Predictions of a model fitted to DFT for real and hypothetical materials (not simulated directly).

1. Mg5Au4Mn (#123): ML-DFT-r2SCAN shear modulus G 35.1 GPa
2. VAg2LiO4 (#20): ML-DFT-r2SCAN shear modulus G 16.1 GPa